Properties predicted by machine learning for known or invented materials

[ML-r2SCAN meta-GGA] AgBaSeF [P4/nmm, #129]: electronic dielectric constant = 5.12